Rough figures, taken from calculations and perturbed at random

Calculations on a calcium atom occupying a tin site in rutile SnO2 with approximate HSE06 yield a thermodynamic charge transition level (-1/-2) from the valence band of 0.89 eV.

With approximate r2SCAN, we obtain for Ti migration by the vacancy mechanism in YOF (R-3m) (rhombohedral, on Y's site, paired with a vacancy of Y, charge -2) (remark: In r2SCAN the search met a form with two or more host atoms on other elements' sites, 2.3 eV under the path's top; The lowest form's or the saddle's largest moves, in the smaller cell and then in HSE06, add up to over 0.8 Å, so HSE06's value is less sure) a migration barrier (within the (0 0 1) plane) of 3.3 eV.

With approximate HSE06, we obtain for the nearest-neighbour configuration of a vacancy on the O sublattice and Al at a site normally held by Hf in Hf0.5Zr0.5O2 in hafnia's polar orthorhombic form, with Hf and Zr in alternate (001) planes a binding energy (positive if they attract) (Al_Hf(-1) + v_O(-2) → Al_Hf–v_O(-3)) of -0.07 eV.

Calculations on Si_i, q = +2 in InP (zinc-blende) with approximate r2SCAN yield a migration barrier (in all three dimensions) of 1.03 eV.

Calculations on a complex of the Sc_Al substitutional defect and a vacant Al site at nearest-neighbour separation in 2H-AlN with approximate HSE06 (remark: Sc_Al–v_Al can rearrange into a lower defect; v_Al can rearrange into a lower defect) yield a binding energy (positive if they attract) (Sc_Al(0) + v_Al(+1) → Sc_Al–v_Al(+1)) of -0.11 eV.

Calculations on P on the Te site beside an Ag_Cd substitution in cubic CdTe with approximate HSE06 (remark: the host may rearrange around Ag_Cd–P_Te(0)) yield a binding energy (positive if they attract) (between neutral defects) of 1.06 eV.

Calculations on the N_O-Si_Hf complex in baddeleyite-type HfO2 with approximate HSE06 (remark: some electrons of N_O–Si_Hf(-2) may be the host's own) yield a binding energy of the complex formed via N_O(-1) + Si_Hf(-1) → N_O–Si_Hf(-2) of 0.12 eV.

Calculations on indium on the gallium site paired with a vacant oxygen site in β-Ga2O3 with approximate HSE06 yield a pair binding energy for a Fermi level at the host's own trapped hole's level of -0.09 eV.

With approximate HSE06, we obtain for an oxygen interstitial beside titanium on the silicon site in 4H-SiC (P63mc) a 0/-2 ionization level above the VBM of 2.09 eV.

With approximate HSE06, we obtain for Ti in place of one Hf atom next to Y on the Hf site in hafnon, HfSiO4 a ε(-1/-2) above the valence band maximum of 4.26 eV.

Calculations on substitutional S on the C site immediately neighbouring substitutional Mg on the C site in diamond with approximate HSE06 yield a reaction energy gain for Mg_C(0) + S_C(+2) → Mg_C–S_C(+2) of 2.61 eV.

With approximate HSE06, we obtain for Be on the Al sublattice and C substituting for As side by side in zinc-blende AlAs (F-43m) (remark: Be_Al–C_As(0) may not be converged) a fixed-charge binding energy for Be_Al(-1) + C_As(-1) + 2 h⁺ → Be_Al–C_As(0) of -0.65 eV.